Estimates, from a fitted model

# ML-estimated volume per atom [Å³]; ML-estimated Young modulus [GPa]; ML-estimated thermal conductivity κ [W/(m K)]
barium neodymium lead oxide Ba$_{2}$NdPbO$_{6}$ = 16.5 140 1.91
rubidium cobalt oxide Rb$_{3}$Co$_{2}$O$_{4}$ = 19.6 38 1.98
RbTeSeO$_{3}$F$_{3}$ = 17.2 29 0.75
Yb$_{2}$CuH$_{4}$Se$_{2}$O$_{12}$ = 11.6 73 2.40
scandium iron boride ScFeB$_{4}$ = 8.7 410 31.3
Al$_{3}$Co$_{2}$Si$_{3}$S$_{12}$ [Ia$\bar{3}$d] = 19.0 80 1.83
SrAs3O9 = 12.8 110 3.29
MnTi4FeO10 = 11.4 170 2.52